Surrogate-model predictions

We ran ML-estimated HSE06 on substitutional B on the Si site with Ag at a site normally held by Si as its nearest neighbour in silicon and found that its Fermi-level-dependent binding energy at the valence band's top is 0.73 eV.
When a complex of Cl substituting for N and an extra, interstitial K atom in cubic BN is calculated with ML-HSE06, the binding energy of the pair in charge state +1 is 0.45 eV.
When a complex of a vacancy on the Mo sublattice and Na substituting for Mo at nearest-neighbour separation in 2H-MoS2 [P63/mmc] is calculated with estimated HSE06, the pair binding energy (Na_Mo(-2) + v_Mo(-1) → Na_Mo–v_Mo(-3)) is 1.41 eV.
We ran ML-predicted HSE06 on a single C interstitial paired with Sc at a site normally held by C at nearest-neighbour distance in diamond and found that its binding energy (positive if they attract) (Fermi level at the conduction band's bottom) is 2 eV.
We ran ML-estimated HSE06 on Te on the P site beside Sr on the Ga site in zinc-blende GaP [F-43m] and found that its binding energy of the 0 complex is 0.43 eV.
When N on the O sublattice directly beside the C_i defect in bixbyite In2O3 is calculated with ML-predicted HSE06, the complex binding energy for total charge +5 is -0.1 eV.
We ran ML-HSE06 on interstitial Cr adjacent to the Sr_La substitutional defect in hexagonal La2O3 and found that its fixed-charge binding energy for Sr_La(-1) + Cr_i(+1) → Sr_La–Cr_i(0) is 0.38 eV.
We ran ML-estimated HSE06 on a complex of the F_N substitutional defect and K at a site normally held by Ga at nearest-neighbour separation in wurtzite GaN [P63mc] and found that its binding energy (positive if they attract) (Fermi level at the conduction band's bottom) is 2.22 eV.
We ran ML-HSE06 on a single Bi atom replacing Ge and an interstitial Ni atom on neighbouring sites in germanium and found that its binding energy (attraction positive) for Bi_Ge(+1) + Ni_i(0) → Bi_Ge–Ni_i(+1) is -0.1 eV.
When a complex of indium in place of one tungsten atom and a vacant tungsten site in 2H-WS2 [P63/mmc] is calculated with ML-estimated HSE06, the complex binding energy for total charge -1 is 0.98 eV.
When substitutional Be on the Hf site paired with the S-on-O substitution at nearest-neighbour distance in monoclinic HfO2 [P21/c] is calculated with ML-estimated HSE06, the stabilization energy of the pair in Be_Hf(-2) + S_O(+2) → Be_Hf–S_O(0) is 3.2 eV.
We ran estimated HSE06 on a single Fe interstitial immediately neighbouring In at a site normally held by Ge in quartz-type GeO2 and found that its pair binding energy for a Fermi level at the conduction band's bottom is 0.32 eV.
We ran estimated HSE06 on the Ta_Ga-V_As pair in zinc-blende GaAs and found that its binding energy (positive if they attract) (Ta_Ga(+2) + v_As(-1) → Ta_Ga–v_As(+1)) is 1.32 eV.
We ran ML-predicted HSE06 on the Ag_Ti-V_Ti pair in rutile TiO2 and found that its binding energy (attraction positive) for Ag_Ti(-1) + v_Ti(-4) → Ag_Ti–v_Ti(-5) is 0.3 eV.
We ran ML-predicted HSE06 on a nearest-neighbor pair of a Ge atom occupying an Al site and Ga on the N site in 2H-AlN and found that its binding energy, neutral complex from neutral partners is 3.24 eV.
When interstitial H next to interstitial N in fluorite CaF2 is calculated with ML-predicted HSE06, the binding energy (positive if they attract) (H_i(+1) + N_i(+2) → H_i–N_i(+3)) is -0.73 eV.
When an interstitial N atom and Ca occupying one Zn site side by side in zinc-blende ZnS is calculated with surrogate HSE06, the binding energy (attraction positive) for Ca_Zn(0) + N_i(+2) → Ca_Zn–N_i(+2) is 0.36 eV.
When Al at a C site next to substitutional Cl on the C sublattice in 4H-SiC [P63mc] is calculated with ML-predicted HSE06, the complex binding energy, Al_C(-1) + Cl_C(+1) → Al_C–Cl_C(0) is 0.85 eV.
When selenium at an oxygen site beside magnesium substituting for tin in rutile SnO2 is calculated with estimated HSE06, the binding energy (positive if they attract) (Mg_Sn(0) + Se_O(0) → Mg_Sn–Se_O(0)) is 2.65 eV.
We ran ML-predicted HSE06 on the Re_Zn-V_Zn complex in wurtzite ZnO and found that its stabilization energy of the pair in Re_Zn(+3) + v_Zn(-2) → Re_Zn–v_Zn(+1) is 3.03 eV.
We ran ML-HSE06 on the 1NN complex of W at a site normally held by Al with the K interstitial in α-Al2O3 and found that its complex binding energy for total charge 0 is 1.01 eV.
We ran ML-HSE06 on substitutional Sn on the Si site with B at a site normally held by Si as its nearest neighbour in beta-Si3N4 and found that its binding energy associated with B_Si(0) + Sn_Si(0) → B_Si–Sn_Si(0) is 0.32 eV.
When N occupying one O site directly beside the Br-on-O substitution in β-Ga2O3 is calculated with ML-estimated HSE06, the binding energy for all-neutral constituents is 2.31 eV.
When Be on Si's site next to Mg on Si's site in α-quartz SiO2 is calculated with ML-HSE06, the pair binding energy (Be_Si(0) + Mg_Si(0) → Be_Si–Mg_Si(0)) is 3 eV.